ML estimates for possibly hypothetical materials:

We ran ML-r2SCAN on Ga$_8$SbAs$_7$ (R3m) and found that its abs. cross section per particle volume (small sphere in water, 700–1350 nm) is 0.89 μm²/μm³.